# Estimates from a network trained on simulations for known or invented materials (not simulated directly)

[ML-r2SCAN shifted to the HSE06 gap] In₆H₄IrC₅O₁₅ (P-1): index of refraction along c at a wavelength of 589 nm = 2.1
[ML-r2SCAN+U shifted to the HSE06 gap] LTO La₂NiO₄: index of refraction along c at a wavelength of 589 nm = 2.2